B4N (space group Cm), S on N's site, in the growth that favours it most by ML-r2SCAN with HSE06 band edges (remark: further charges may be stable) -> formation energy (EF = Eg/2) 2.20 eV
BaMg3TiN4 (space group Cm, #8), Mg-site Li (Li_{Mg}), in the growth regime where the defect forms most readily by ML-r2SCAN with HSE06 band edges (remark: further charges may be stable) -> formation energy (EF = Eg/2) 0.72 eV
ScVWO7 (space group P213), Ni on W's site by an ML model of the study of a defect (r2SCAN, against HSE06's band edges) (remark: further charges may be stable) -> ΔEf of the defect at midgap under optimal growth conditions for its formation 4.89 eV
Ca3MoO6 (space group R-3, #148), Mo-site Ni (Ni_{Mo}) by an ML model of the study of a defect (r2SCAN, against HSE06's band edges) (remark: further charges may be stable) -> ΔEf of the defect at midgap under optimal growth conditions for its formation 2.85 eV
Ca5Ti5O14 (space group P1), O vacancy, in the growth that favours it most by ML-r2SCAN with HSE06 band edges (remark: further charges may be stable) -> formation energy (EF = Eg/2) 0.46 eV
SrGa2S4 (strontium thiogallate) (space group Ama2, #40), Ga on the S site (Ga_{S}), in the growth regime where the defect forms most readily by ML-r2SCAN+rVV10 with HSE06 band edges (remark: further charges may be stable) -> formation energy (EF = Eg/2) 2.53 eV
BiVO4 (BVO) (space group I4_1/a, #88), O-site Br (Br_{O}), in the growth regime where the defect forms most readily by ML-r2SCAN with HSE06 band edges (remark: further charges may be stable) -> formation energy (EF = Eg/2) 1.45 eV
AgCuAl2Te4 (space group I-4, #82), Al-site In (In_{Al}), in the growth regime where the defect forms most readily by ML-r2SCAN+rVV10 with HSE06 band edges (remark: further charges may be stable) -> formation energy (EF = Eg/2) 0.05 eV
BiIn2GaS6 (space group P21/m), Si on Ga's site, in the growth that favours it most by ML-r2SCAN+rVV10 with HSE06 band edges (remark: further charges may be stable) -> formation energy (EF = Eg/2) -0.08 eV
MgTl2GeO4 (space group Cc, #9), Ge-site Mo (Mo_{Ge}) by an ML model of the study of a defect (r2SCAN, against HSE06's band edges, with one trapped carrier's self-interaction removed) (remark: further charges may be stable) -> ΔEf of the defect at midgap under optimal growth conditions for its formation 0.52 eV
SbAsS3 (space group Pnma, #62), H interstitial (H_{i}) by an ML model of the study of a defect (r2SCAN+rVV10, against HSE06's band edges) (remark: further charges may be stable) -> ΔEf of the defect at midgap under optimal growth conditions for its formation 0.79 eV
CaMg2(PO4)2 (space group P2_1/c, #14), Ca vacancy (V_{Ca}), in the growth regime where the defect forms most readily by ML-r2SCAN with HSE06 band edges (remark: further charges may be stable) -> formation energy (EF = Eg/2) 0.40 eV
LaTaO4 (lanthanum tantalate) (space group P-1, #2), H interstitial (H_{i}) by an ML model of the study of a defect (r2SCAN, against HSE06's band edges) (remark: further charges may be stable) -> ΔEf of the defect at midgap under optimal growth conditions for its formation 0.41 eV
Sc2SnTe4 (space group C2/m, #12), Sc self-interstitial (Sc_{i}), in the growth regime where the defect forms most readily by ML-r2SCAN+rVV10 with HSE06 band edges (remark: further charges may be stable) -> formation energy (EF = Eg/2) 1.41 eV
Li6NBr3 (space group Ibca), N on Br's site, in the growth that favours it most by ML-r2SCAN with HSE06 band edges (remark: further charges may be stable) -> formation energy (EF = Eg/2) 2.74 eV
LiCd2AlTe4 (space group I-42m, #121), Al on the Cd site (Al_{Cd}) by an ML model of the study of a defect (r2SCAN, against HSE06's band edges) (remark: further charges may be stable) -> ΔEf of the defect at midgap under optimal growth conditions for its formation 0.09 eV